ML estimates for known or invented materials

1. Ac₈Fe₆Si₉Ge₃ (space group #123): ML-r²SCAN ratio of bulk to shear moduli (K/G) 1.54
2. thallium(III) sulfide (Tl₂S₃) (space group #109), temp. 300 K: ML-r2SCAN+rVV10 κ_lat (c axis) 0.40 W/mK